Machine-learning estimates, not calculations

* P6/mmm YCu5(0001) on P42/mnm CoGa3(111): ML-r²SCAN+rVV10 work of separation 2.75 J/m2
* MnF2 (110) covered by Cu (111): ML-r²SCAN+rVV10 (remark: this method failed a lab check: work of separation) work of separation 0.64 J/m2
* BaO2 (001) covered by Hf2Te (001): ML-r²SCAN+rVV10 (remark: this method failed a lab check: work of separation) work of separation 2.4 J/m2
* monoclinic Ga2O3 (100) covered by Mg (10-11): ML-r²SCAN+rVV10 (remark: this method failed a lab check: work of separation) work of separation 1.3 J/m2
* AuZn (110) covered by NbSe2 (0001): ML-r²SCAN+rVV10 work of separation 0.93 J/m2
* In (001) covered by NbTe2 (10-1): ML-r²SCAN+rVV10 work of separation 0.68 J/m2
* P6222 NbSi2(0001) on F-43m BeTe(100): ML-r²SCAN+rVV10 (remark: this method failed a lab check: work of separation) work of separation 1.63 J/m2
* Pd (001)/BaWO4 (101) interface: ML-r²SCAN+rVV10 (remark: this method failed a lab check: a work of adhesion's change between two substrates) work of separation 0.72 J/m2
* KLaO2 (0001) covered by Ga2Se3 (010): ML-r²SCAN+rVV10 work of separation 0.26 J/m2
* BaGeF6 (11-20) covered by BaSe3 (100): ML-r²SCAN+rVV10 work of separation 0.27 J/m2
* Ba (110)/Mo2N (001) interface: ML-r²SCAN+rVV10 (remark: this method has passed no lab check, and failed one on pairs that react) work of separation 1.63 J/m2
* CoB (110) covered by Ti3B4 (001): ML-r²SCAN+rVV10 work of separation 4.7 J/m2
* AlInAs2 (112) [zincblende (110)] covered by Zr5Al3C (10-11): ML-r²SCAN+rVV10 (remark: this method failed a lab check: work of separation) work of separation 2.05 J/m2
* P-6m2 ZrTe(10-10) on Pca21 CoAsS(010): ML-r²SCAN+rVV10 (remark: this method failed a lab check: work of separation) work of separation 1.33 J/m2
* ZrGeO4 (001) covered by HoRh (110): ML-r²SCAN+rVV10 (remark: this method failed a lab check: work of separation) work of separation 2.37 J/m2
* Cd (0001)/α-cristobalite-structured SiO2 (001) interface: ML-r²SCAN+rVV10 (remark: this method failed a lab check: a work of adhesion's change between two substrates) work of separation 0.91 J/m2
* Mo (110)/SnO (001) interface: ML-r²SCAN+rVV10 (remark: this method failed a lab check: a work of adhesion's change between two substrates) work of separation 1.73 J/m2
* Pm-3n Nb3Ge(110) on Fd-3m Lu2Ti2O7(110): ML-r²SCAN+rVV10 (remark: this method failed a lab check: work of separation) work of separation 1.79 J/m2
* TaNi3 (001) covered by Cu (100): ML-r²SCAN+rVV10 work of separation 3.92 J/m2
* K3AuO (110) covered by Ni3Se2 (01-12): ML-r²SCAN+rVV10 (remark: this method failed a lab check: work of separation) work of separation 0.84 J/m2
* Ba3TiS5 (001) covered by Ta2GaC (0001): ML-r²SCAN+rVV10 (remark: this method failed a lab check: work of separation) work of separation 1.5 J/m2
* NaBr (100) covered by Ir (100): ML-r²SCAN+rVV10 (remark: this method failed a lab check: work of separation) work of separation 0.53 J/m2
* Nb (110)/LaGaO3 (100) interface: ML-r²SCAN+rVV10 (remark: this method failed a lab check: a work of adhesion's change between two substrates) work of separation 2.63 J/m2
* AgLaOS (001) covered by AgGaS2 (101): ML-r²SCAN+rVV10 work of separation 1.17 J/m2